# Learned estimates of DFT results for real and hypothetical materials

[ML-r2SCAN meta-GGA] Ac2Si2Se7 (space group No. 14), temperature: 300: mean lattice thermal conductivity with one isotope of each element at 300 K by the Boltzmann equation in r2SCAN = 0.49 W/(m K)
[ML-r2SCAN meta-GGA] RbCuHfSe3 (space group Cmcm), at 300 K: isotopically pure lattice thermal conductivity = 1.73 W/(m K)
[ML-r2SCAN+rVV10] SrV2O2F8 (space group No. 2), evaluated at temperature T = 300 K: isotopically pure lattice thermal conductivity = 1.29 W/(m K)
[ML-r2SCAN meta-GGA] Ga26PbGeAs26 (space group R3m): mean lattice thermal conductivity with one isotope of each element at 300 K by the Boltzmann equation in r2SCAN = 16.1 W/(m K)
[ML-r2SCAN+rVV10] CaMoO4 (space group No. 86), evaluated at temperature T = 300 K: isotopically pure lattice thermal conductivity = 2.98 W/(m K)
[ML-r2SCAN meta-GGA] Si3GeH16 (space group P21/c), at 300 K: isotopically pure lattice thermal conductivity = 1.23 W/(m K)
[ML-r2SCAN meta-GGA] Ra2Cr2Ti4O13 (space group No. 12), evaluated at temperature T = 300 K: isotopically pure lattice thermal conductivity = 5.4 W/(m K)
[ML-r2SCAN meta-GGA] MgSeO4 (space group No. 64), evaluated at temperature T = 300 K: isotopically pure lattice thermal conductivity = 7.0 W/(m K)
[ML-r2SCAN+rVV10] Ca2CdSe3 (space group Cc): mean lattice thermal conductivity with one isotope of each element at 300 K by the Boltzmann equation in r2SCAN = 1.68 W/(m K)
[ML-r2SCAN meta-GGA] Cs6AlSb3 (space group No. 155): mean lattice thermal conductivity with one isotope of each element at 300 K by the Boltzmann equation in r2SCAN = 0.289 W/(m K)
[ML-r2SCAN+rVV10] Mg2ZrSe4 (space group No. 55), evaluated at temperature T = 300 K: isotopically pure lattice thermal conductivity = 1.68 W/(m K)
[ML-r2SCAN+rVV10] Li2CoCrS4 (space group No. 12), temperature: 300: mean lattice thermal conductivity with one isotope of each element at 300 K by the Boltzmann equation in r2SCAN = 9.5 W/(m K)